Neural-network predictions

When a neutral Nb vacancy in (NbO)2(SO3)3 [P21/c] (Nb-rich) is calculated with ML-r2SCAN meta-GGA, the change in total magnetic moment is 1.1 μB.